Within ML-r²SCAN+rVV10 with HSE06 band edges, RbCaF3(100) [Pm-3m] with a Fe3Al2Si4(010) [Cmcm] overlayer (remark: this method failed a lab check) is found to have an electron Schottky barrier of 1.7 eV.

CaSb2O6(10-12) [P-31m] with a Ni3Sn4(100) [C2/m] overlayer was studied in ML-r²SCAN+rVV10 with HSE06 band edges (remark: this method failed a lab check), where its electron Schottky barrier equals 0.8 eV.

Within ML-r²SCAN+rVV10 with HSE06 band edges, PbZrO3(100) [Pbam] with a Mn2Au(001) [I4/mmm] overlayer (remark: this method failed a lab check) is found to have an electron Schottky barrier of 1.6 eV.

P63/mmc Zn(0001) on P63/mmc InGaO3(0001) was studied in ML-r²SCAN+rVV10 with HSE06 band edges (remark: this method failed a lab check), where its electron Schottky barrier equals -0.3 eV.

Within ML-r²SCAN+rVV10 with HSE06 band edges, BiOCl(001) [P4/nmm] with a SrPd5(11-21) [P6/mmm] overlayer (remark: this method failed a lab check) is found to have an electron Schottky barrier of -0.2 eV.

Within ML-r²SCAN+rVV10 with HSE06 band edges, ZnCN2(110) [I-42d] with a NiAl(110) [Pm-3m] overlayer (remark: this method failed a lab check) is found to have an electron Schottky barrier of 2.6 eV.

Within ML-r²SCAN+rVV10 with HSE06 band edges, P63/mmc Nb2AlC(0001) on P21/m ZrSe3(001) (remark: this method failed a lab check) is found to have an electron Schottky barrier of -0.1 eV.

Within ML-r²SCAN+rVV10 with HSE06 band edges, NaH(100) [Fm-3m] with a PtSe2(0001) [P-3m1] overlayer (remark: this method failed a lab check) is found to have an electron Schottky barrier of 4.2 eV.

SrTiO3(100) [Pm-3m] with a Cu3Au(100) [Pm-3m] overlayer was studied in ML-r²SCAN+rVV10 with HSE06 band edges (remark: this method failed a lab check), where its electron Schottky barrier equals 0.2 eV.

RuIn3(101) [P42/mnm] with a NiB(010) [Cmcm] overlayer was studied in ML-r²SCAN+rVV10 with HSE06 band edges (remark: this method failed a lab check), where its electron Schottky barrier equals 0.2 eV.

CoF2(100) [P42/mnm] with a TaN(100) [Fm-3m] overlayer, fit 4 was studied in ML-r²SCAN+rVV10 with HSE06 band edges (remark: this method failed a lab check), where its electron Schottky barrier equals 2.2 eV.

FeF2(110) [P42/mnm] with a TaRu(101) [P4/mmm] overlayer, fit 3 was studied in ML-r²SCAN+rVV10 with HSE06 band edges (remark: this method failed a lab check), where its electron Schottky barrier equals 2.2 eV.